# Neural-network predictions for possibly hypothetical materials (not calculations)

Formula; Space group; Method; Shear elastic modulus [GPa]
rhombohedral KTlO2; R-3m; ML-DFT (r2SCAN); 37.6
monoclinic Tm2Ga4O9; C2/m; ML-DFT (r2SCAN); 67
rhombohedral Y2Rh3In; R-3m; ML-DFT (r2SCAN); 48.1
tetragonal CrVPtO6; P-421m; ML-r2SCAN+U; 102
orthorhombic Sr5Ra2Au17; Cmm2; ML-DFT (r2SCAN); 20.8
tetragonal BaSr23Ca8O32; P4/mmm; ML-DFT (r2SCAN); 61
cubic SrMnSi; P213; ML-DFT (r2SCAN); 34.1
triclinic YbUAl8Co2; P1; ML-DFT (r2SCAN); 68